Estimates for ideal, clean interfaces

Q: What does ML-estimated r²SCAN+rVV10 give for cubic YZn(100) deposited on CuAu-I-type MnPt(001)?
A: The work of separation is 3.4 J/m².

Task: estimate the ML-estimated r²SCAN+rVV10 result for CuPd(110) on BN(110) (zinc blende structure) (remark: this method failed its lab check).
Answer: work of separation 1.62 J/m²

Task: estimate the ML-estimated r²SCAN+rVV10 result for cubic YPd₃(110) deposited on tetragonal TaAs(001).
Answer: work of separation 3.99 J/m²

Q: What does ML-estimated r²SCAN+rVV10 give for P63/mmc AuSn(10-10) on Im-3m Nb(100)?
A: The work of separation is 3.24 J/m².

Q: What does ML-estimated r²SCAN+rVV10 give for W5Si3-type V₅Si₃(100) deposited on hexagonal Ru(0001)?
A: The work of separation is 5.24 J/m².

Q: What does ML-estimated r²SCAN+rVV10 give for I4/m Ti5Se4(110) on Fm-3m CaF2(111) (remark: this method failed a lab check: work of separation)?
A: The work of separation is 0.61 J/m².

Q: What does ML-estimated r²SCAN+rVV10 give for a Ca(111) coating on B-terminated aluminium diboride-structured TiB₂(0001) (remark: this method has passed no lab check, and failed one on pairs that react)?
A: The work of separation is 3.71 J/m².

Task: estimate the ML-estimated r²SCAN+rVV10 result for Pm-3m LaZn(110) on F-43m YPtSb(110) (remark: this method failed a lab check: work of separation).
Answer: work of separation 2.06 J/m²

Q: What does ML-estimated r²SCAN+rVV10 give for hexagonal WC(10-10) deposited on trirutile-type MgTa₂O₆(100) (remark: this method failed a lab check: work of separation)?
A: The work of separation is 0.87 J/m².

Task: estimate the ML-estimated r²SCAN+rVV10 result for P63/mcm Sc5Si3(0001) on P-3m1 AgScSe2(0001) (remark: this method failed a lab check: work of separation).
Answer: work of separation 2.55 J/m²

Q: What does ML-estimated r²SCAN+rVV10 give for Fm-3m Ca(111) on R-3m NaYS2(10-11) (remark: this method failed a lab check: work of separation)?
A: The work of separation is 0.82 J/m².

Task: estimate the ML-estimated r²SCAN+rVV10 result for cubic FeRh(110) deposited on Mn5Si3-type Ti₅Si₃(10-10).
Answer: work of separation 4.36 J/m²